Machine-learning estimates, not calculations

## MgAu(100)/NiSi2(110) interface
ML-estimated r2SCAN+rVV10 results
work of interfacial separation: 2.03 J/m²

## PrPt2(110)/ZrB12(110) interface
ML-estimated r2SCAN+rVV10 results
work of interfacial separation: 3.94 J/m²

## P63/mmc Ti2AlC(0001) on Pm-3m LaPb3(111)
ML-estimated r2SCAN+rVV10 results
work of interfacial separation: 2.76 J/m²

## MoC(10-10)/Al(110) interface
ML-estimated r2SCAN+rVV10 results
work of interfacial separation: 3.66 J/m²

## cubic TaN(100)/Sn(101) interface
ML-estimated r2SCAN+rVV10 results
work of interfacial separation: 1.43 J/m²

## Pnma Cr3C2(001) on Fm-3m PbS(100)
ML-estimated r2SCAN+rVV10 results
remark: this method failed a lab check: work of separation
work of interfacial separation: 2.36 J/m²

## ThSe(100)/WC(11-20) interface
ML-estimated r2SCAN+rVV10 results
work of interfacial separation: 2.77 J/m²

## Ba2NF(10-14)/PdP2O6(210) interface
ML-estimated r2SCAN+rVV10 results
work of interfacial separation: 2.14 J/m²

## TaSi2(0001)/NbPd3(112) interface
ML-estimated r2SCAN+rVV10 results
work of interfacial separation: 4.4 J/m²

## Pd3Te2(010)/YSe(100) interface
ML-estimated r2SCAN+rVV10 results
work of interfacial separation: 2.05 J/m²

## Cmcm FeAl6(100) on P213 FeSi(110)
ML-estimated r2SCAN+rVV10 results
remark: this method failed a lab check: work of separation
work of interfacial separation: 3.52 J/m²

## NbPd3(001)/V2AlC(10-10) interface
ML-estimated r2SCAN+rVV10 results
work of interfacial separation: 3.34 J/m²

## ZrSi2(001)/Tm2O2S(0001) interface
ML-estimated r2SCAN+rVV10 results
remark: this method failed a lab check: work of separation
work of interfacial separation: 1.59 J/m²

## La2BiO2(101)/Pd(100) interface
ML-estimated r2SCAN+rVV10 results
work of interfacial separation: 2.32 J/m²

## Li(110) on InTaO4(010) (wolframite structure)
ML-estimated r2SCAN+rVV10 results
remark: this method failed a lab check: a work of adhesion's change between two substrates
work of separation (WoS): 2.47 J/m²

## Im-3m Li(100) on P42/nmc HfO2(100)
ML-estimated r2SCAN+rVV10 results
remark: this method failed a lab check: work of separation
work of interfacial separation: 1.52 J/m²

## cubic CuI(100)/RuP2(101) interface
ML-estimated r2SCAN+rVV10 results
work of interfacial separation: 0.93 J/m²

## GeSe(001)/KLaO2(10-14) interface
ML-estimated r2SCAN+rVV10 results
work of interfacial separation: 0.65 J/m²

## Hf3Te2(001)/Ca3Ti2O7(110) interface
ML-estimated r2SCAN+rVV10 results
remark: this method failed a lab check: work of separation
work of interfacial separation: 0.4 J/m²

## Dy(10-10)/VB2(10-11) interface
ML-estimated r2SCAN+rVV10 results
work of interfacial separation: 3.4 J/m²

## Ti5Al2C3(0001)/PdGe(011) interface
ML-estimated r2SCAN+rVV10 results
work of interfacial separation: 3.51 J/m²

## La(111) on top of InTaO4(010) (wolframite structure)
ML-estimated r2SCAN+rVV10 results
remark: this method failed a lab check: a work of adhesion's change between two substrates
work of separation (WoS): 2.77 J/m²

## Pt2Si(101)/Zr2InN(0001) interface
ML-estimated r2SCAN+rVV10 results
work of interfacial separation: 4.31 J/m²

## Tm(0001)/Co2AlSi2(0001) interface
ML-estimated r2SCAN+rVV10 results
work of interfacial separation: 3.96 J/m²